Estimated by a model fitted to DFT

ML-predicted HSE06 predicts that interstitial Ta atoms carrying total charge +1 in SiC [P63mc] (4H) has a diffusion barrier of 2.35 eV.

ML-predicted HSE06 gives K occupying one Hf site and the W_Hf substitutional defect on neighbouring sites in monoclinic HfO2 (remark: shallow levels aren't counted) a thermodynamic -1/-2 level above the valence band of 3.62 eV.

ML-r2SCAN gives O-site S with an adjacent O vacancy, q = 0 in GeO2 [P42/mnm] (rutile) a diffusion barrier of 3.62 eV.